# Estimates from a network trained on simulations for real and hypothetical materials

We ran ML-r²SCAN on a (10-10)-oriented surface of Y2AsS (P-6m2) and found that its γ_surf is 0.94 J/m2.
We ran ML-r2SCAN+rVV10 on amorphous Si35Se62Al3 (remark: a learned potential made the glass) and found that its formation energy per atom is -0.41 eV per atom.
When interstitial H in CuLa3GeSe7 (P63) (growth conditions most conducive to defect formation) is calculated with ML-r2SCAN+rVV10 with HSE06 band edges (remark: further charges may be stable), the ΔHf (EF = E_VBM + Eg/2) is 1.74 eV.
We ran ML-r²SCAN on SrY2Sc6 (P6/mmm) and found that its bulk elastic modulus is 42.3 GPa.